Note: every value here is a machine-learned estimate of the named method's result; none was calculated or measured. Some random noise has been added.

Estimated r2SCAN puts the dopant segregation energy (positive if the dopant prefers the semiconductor interior to every interface site) for substitutional Bi where Nb3Ga2 meets Si(110) (remark: an idealized interface) at about -1.06 eV.
The estimated r2SCAN functional places the interfacial segregation energy (energy at the preferred interface site, taking the semiconductor interior as zero) for an interface between amorphous SnO2 and Si(001) containing an interstitial W atom (remark: an idealized interface; a learned potential made the glass) at about -0.32 eV.
As for S substituting for Si in the interfacial region of TiB2 (AlB2 type)/Si(111) (remark: an idealized interface), the segregation energy (best interface site versus semiconductor bulk, negative values favour pile-up) with estimated r2SCAN comes out at about -3.4 eV.
Estimated r2SCAN puts the segregation energy per atom (most stable interface position minus a position inside the semiconductor) for PdGa on Si(111) with the Hf_i defect at the interface (remark: an idealized interface) at -2.6 eV.
The estimated r2SCAN number for the bulk-to-interface segregation energy of one Pt atom in an interstitial position at the Si(001) face beneath a layer of amorphous Ta0.9Nb0.1O2.5 (remark: an idealized interface; a learned potential made the glass) is -0.11 eV.
Estimated interface segregation energy for one Al atom in an interstitial position at the interface that Si(001) forms with amorphous Ba0.8La0.2O1.1 (remark: an idealized interface; a learned potential made the glass) (estimated r2SCAN): -3.18 eV.
Note on the Cl_i defect at the Os/Si(110) interface (remark: an idealized interface): dopant segregation energy (best interface site relative to the semiconductor interior, negative if the interface is preferred) with estimated r2SCAN is -1.15 eV.
